Estimated by a model fitted to DFT

Within surrogate r2SCAN+rVV10, orthorhombic Ir₂Si(010) grown on orthorhombic niobium monoboride (010) is found to have an interface separation energy of 5.2 J m⁻².